Properties predicted by machine learning for real and hypothetical materials (not simulated directly)

Within ML-r²SCAN+rVV10, Cd3O2(SO4) (space group P3_121) is found to have an electron effective mass me* along the c direction of 0.38 m₀.
Within ML-DFT-r2SCAN, lithium zinc phosphide (space group Pnma) is found to have an electron effective mass me* along the c direction of 0.62 m₀.
Within ML-r²SCAN+rVV10, AsPSe3 (space group Pnma) is found to have an electron effective mass me* along the c direction of 1.19 m₀.
calcium iodide (space group P-62m) was studied in ML-r²SCAN+rVV10, where its electron effective mass me* along the c direction equals 0.83 m₀.